# Estimates from a network trained on simulations

Crystal & Space group & Functional & Young's modulus [GPa] \\
\hline
tetragonal TiSiP & P4/nmm & ML-r2SCAN & 257 \\